Rough figures, taken from calculations and perturbed at random.

Q: What is the approximate r2SCAN (VASP, on a learned potential's structure, cutoff ev: 450, mesh ang: 32) segregation energy normalised per defect for the Σ11(113) Cu GB in a 3-fold simulation cell with solute C inserted into interstitial void 1? A: about -1.09 eV.
Modelling diffusion of rhodium-site gallium via rhodium vacancies in fcc Rh (Fm-3m, cubic) with approximate r²SCAN, one finds that the vacancy formation energy is 1.4 eV.
The approximate HSE06+SOC conduction band step from In$_{0.6875}$Al$_{0.3125}$P to In$_{0.625}$Al$_{0.375}$As for the junction between In$_{x}$Al$_{1-x}$P (x = 0.6875) and In$_{x}$Al$_{1-x}$As (x = 0.625) grown on InP(001) is -0.5 eV.
If approximate HSE is used for Hf on Al's site next to Ti on Al's site in wurtzite AlN (P63mc), the resulting pair binding energy (positive means attraction) for Hf$_{Al}^{0}$ + Ti$_{Al}^{0}$ ⇌ (Hf$_{Al}$–Ti$_{Al}$)$^{0}$ is 0.7 eV.
The grain boundary segregation free energy obtained with approximate r²SCAN for the Co(Sr) alloy at 400 K is -2.93 eV.
Q: What is the approximate r²SCAN grain boundary segregation free energy for the Ag(Pt) alloy at 450 K? A: about -0.02 eV.
With exchange and correlation described by approximate r²SCAN, the pair binding energy (positive means attraction) for F$_{O}^{-}$ + H$_{i}^{-}$ ⇌ (F$_{O}$–H$_{i}$)$^{2-}$ for a fluorine-on-oxygen substitution complexed with a hydrogen interstitial in tetragonal HfSiO$_{4}$ (I4$_{1}$/amd, tetragonal) (remark: the host may rearrange around F_O–H_i(-2); the host may rearrange around F_O(-1)) is about -0.43 eV.
Our approximate HSE estimate of the (-/0) defect level below the bottom of the conduction band for an aluminum-on-boron substitution complexed with a carbon-on-boron substitution in hexagonal BN is about 0.52 eV.
Approximate HSE06+SOC | sample 2 of Si$_{0.5}$Ge$_{0.5}$ contacted by amorphous Ti$_{0.33}$(Si,Ge)0.67 with the Si atom at site 1 of plane 2 (adjacent to 2 Ge and 2 Si) replaced by B | change in electron Schottky barrier height | 0.48 eV
Using approximate r2SCAN+rVV10, we find that the unrelaxed W$_{sep}$ for single-layer BiOI in contact with Sb(0001) is about 0.58 J/m^2.
Applied to sample 11 of silicon contacted by amorphous Ti$_{0.50}$Si$_{0.50}$ with the Si atom at site 3 of plane 1 (adjacent to 6 Ti and 2 Si) replaced by S, approximate r2SCAN (VASP, relaxed) gives the change in electron Schottky barrier height as 0.1 eV.
Next is an aluminum-on-germanium substitution complexed with an aluminum-on-germanium substitution in rutile GeO$_{2}$ (P4$_{2}$/mnm, tetragonal), where approximate HSE puts the (2-/-) defect level below the bottom of the conduction band at 2.8 eV.
If approximate r²SCAN is used for Na as an interstitial at the interface of GaAs on Ge(001) (0.78×10¹⁴ per cm²), the resulting bulk-to-interface segregation energy ΔE$_{seg}$ (GaAs bulk reference) is about -0.15 eV.
In approximate r2SCAN+rVV10 with HSE06 band edges, the conduction band step from AlInN$_{2}$ to AlInP$_{2}$ associated with tetragonal AlInP$_{2}$(112) [zincblende (110)]/orthorhombic AlInN$_{2}$(100) [wurtzite (11-20)] is 0.94 eV.
The entry for a germanium-on-gallium substitution complexed with the nitrogen self-interstitial in wurtzite GaN (P6$_{3}$mc, hexagonal) records the approximate HSE pair binding energy (positive means attraction) for neutral pair from neutral constituents as 2.31 eV.
Turning to Ga vacancy in β-Ga2O3 (C2/m) (remark: the host may rearrange around v_Ga(-2); v_Ga can rearrange into a lower defect), the approximate PBE0 (2-/-) defect level above the top of the valence band amounts to about 2.4 eV.
Going by approximate r²SCAN, the dopant–vacancy binding energy (positive for a bound pair) for diffusion of tungsten-site manganese via tungsten vacancies in bcc W (Im-3m, cubic) should be 0.2 eV.
The pair binding energy (positive means attraction) for Y$_{Hf}^{+}$ + Y$_{Zr}^{0}$ ⇌ (Y$_{Hf}$–Y$_{Zr}$)$^{+}$ that approximate HSE assigns to an yttrium-on-hafnium substitution complexed with an yttrium-on-zirconium substitution in monoclinic HfZrO$_{4}$ (Pc, monoclinic, ordered arrangement of the alloy atoms) (remark: the host may rearrange around Y_Hf–Y_Zr(+1); the host may rearrange around Y_Hf(+1)) is about 0.25 eV.
